{"formula": "barium selenide", "sg": "Fm-3m", "xc": "ML-r²SCAN", "mean linear thermal expansion at 300 K [ppm/K]": 13.3}
{"formula": "Sn3Si2S6", "sg": "R-3c", "xc": "ML-HSE", "formation energy [eV/atom]": -0.48}
{"formula": "Cu2MgSiTeSe3", "sg": "Cm", "case": "Cu interstitial migration, ion charge: 1, path: the easiest", "xc": "ML-HSE06 on a learned potential's paths", "migration barrier [eV]": 0.20}
{"formula": "mercury barium selenide HgBaSe2", "sg": "P-4m2", "case": "temperature: 300", "xc": "ML-r2SCAN+rVV10", "mean lattice thermal conductivity with one isotope of each element at 300 K by the Boltzmann equation in r2SCAN [W/(m K)]": 0.61}
{"formula": "cesium platinum gallium sulfide Cs6PtGa4S10", "sg": "Immm", "case": "T = 300 K", "xc": "ML-r2SCAN+rVV10", "isotopically pure lattice thermal conductivity [W/(m K)]": 0.58}
{"formula": "Sn-Cu-Ga compound Sn3Cu4Ga4", "sg": "Immm", "xc": "ML-r²SCAN", "phonon-limited resistivity at 300 K [μΩ cm]": 14.6}
{"formula": "CaNi4Au8", "sg": "I4/mmm", "case": "Au migration by the vacancy mechanism, path: the easiest", "xc": "ML-r2SCAN on a learned potential's paths", "migration barrier [eV]": 0.64}
{"formula": "scandium vanadate", "sg": "I41/amd", "case": "Ta substituting for vanadium", "xc": "an ML model of the study of a defect (r2SCAN, against HSE06's band edges)", "remark": "further charges may be stable", "defect's formation energy in mid-gap, under the growth that favours it [eV]": 1.31}
{"formula": "amorphous Ta68B27Sc5 oxide", "xc": "ML-r2SCAN+rVV10", "remark": "a learned potential made the glass", "density [g/cm³]": 6.26}
{"formula": "Ca-Y-Mg compound CaYMg2", "sg": "Fm-3m", "case": "(100) surface plane", "xc": "ML-r²SCAN", "surface energy [J/m2]": 0.86}
{"formula": "Mg-Ir-Ni compound Mg5Ir2Ni", "sg": "I4/mcm", "case": "(102) surface plane", "xc": "ML-r²SCAN", "work function [eV]": 3.77}
{"formula": "ordered ZnSiAs1.5P0.5", "sg": "C2", "case": "missing P atom, in the growth environment that most promotes this defect", "xc": "ML-r2SCAN with HSE06 band edges", "remark": "further charges may be stable", "formation energy with Fermi level in mid gap [eV]": 2.33}
{"formula": "ordered Hg0.2Zn0.8Se", "sg": "R3m", "case": "Se interstitial migration, path: the easiest", "xc": "ML-r2SCAN on a learned potential's paths", "migration barrier [eV]": 0.26}
{"formula": "ordered W0.5Mo0.5O3", "sg": "P21", "xc": "ML-r2SCAN+U", "estimated band gap [eV]": 2.21}
{"formula": "Hf-Zn-Ga compound Hf2Zn3Ga3", "sg": "Pmmm", "case": "(110) surface plane", "xc": "ML-r²SCAN", "surface energy [J/m2]": 1.66}
{"formula": "Fr6TeSeF2", "sg": "R3m", "xc": "ML-r2SCAN+rVV10", "hole mass [m_e]": 4.0}
{"formula": "Ir(Ti) alloy at 700 K", "xc": "ML-r²SCAN", "free energy of segregation to grain boundaries [eV]": -0.20}
{"formula": "monoclinic B4C (010)/cubic BaO (100) heterostructure", "xc": "ML-r2SCAN+rVV10 with HSE06 band edges", "valence offset (film less substrate) [eV]": 1.26}
{"formula": "Ca3WO5Cl2", "sg": "R32", "xc": "ML-r²SCAN", "static dielectric constant": 10.6}
{"formula": "ZrTa2Zn", "sg": "F-43m", "case": "(110) surface", "xc": "ML-r²SCAN", "adsorption energy of H by r2SCAN [eV]": -1.12}
{"formula": "TaRh3 on top of β-Ga2O3 (001)", "xc": "ML-r2SCAN with HSE06 band edges", "remark": "this method failed a lab check", "electron barrier [eV]": 0.52}
{"formula": "amorphous Hf62Si20Ta18 oxide", "xc": "ML-r2SCAN+rVV10", "remark": "a learned potential made the glass", "density [g/cm³]": 7.64}
{"formula": "aluminum zirconium niobium oxide AlZrNbO6", "sg": "P3", "xc": "ML-r²SCAN", "shear modulus [GPa]": 96}
{"formula": "Li on top of β-Ga2O3 (100)", "xc": "ML-r2SCAN with HSE06 band edges", "remark": "this method failed a lab check", "electron barrier [eV]": -0.19}
{"formula": "MoSe2 monolayer on a ZrTe2 electrode", "xc": "ML-r2SCAN+rVV10", "unrelaxed work of separation [J/m²]": 0.27}
{"formula": "amorphous tantalum hafnium niobium oxide (Nb/(Ta+Hf+Nb) = 0.19, Hf/(Ta+Hf+Nb) = 0.18)", "xc": "ML-r2SCAN+rVV10", "remark": "a learned potential made the glass", "formation energy [eV/atom]": -3.10}
{"formula": "Ga5Mo4", "sg": "Ibam", "xc": "ML-r²SCAN", "formation energy [eV/atom]": -0.06}
{"formula": "Sb2Te3 monolayer on an As (0001) electrode", "xc": "ML-r2SCAN+rVV10", "unrelaxed work of separation [J/m²]": 0.29}
{"formula": "lithium thorium oxide LiThO2", "sg": "R3m", "case": "H interstitial defect", "xc": "ML-DD-RSH-CAM", "remark": "further charges may be stable", "transition level above valence band (+1/0) [eV]": 1.18}
{"formula": "WSSe monolayer (Se side down) on a Fe (110) electrode", "xc": "ML-r2SCAN+rVV10", "unrelaxed work of separation [J/m²]": 1.19}
{"formula": "thallium silver scandium fluoride TlAg2ScF6", "sg": "R-3", "xc": "ML-r2SCAN0", "estimated band gap [eV]": 5.59}
{"formula": "amorphous Se-As-Te (37 at.% As and 13 at.% Te, balance Se)", "xc": "ML-r2SCAN+D3", "remark": "a learned potential made the glass", "formation energy [eV/atom]": 0.01}